Surrogate-model predictions

Task: estimate the estimated HSE06 result for the C-on-Hf substitution adjacent to As on the O sublattice in monoclinic HfO2.
Answer: binding energy of the +3 complex 4.06 eV

Q: What does ML-HSE06 give for the nearest-neighbour configuration of the Ge monovacancy and the Be interstitial in rutile GeO2?
A: The binding energy with pair and constituents neutral is 8.04 eV.

Q: What does ML-predicted HSE06 give for the Be_Zr-Sr_Hf complex in Hf0.5Zr0.5O2 in hafnia's polar orthorhombic form, with Hf and Zr in alternate (001) planes?
A: The binding energy for E_F pinned at the host's own trapped hole's level is 0.88 eV.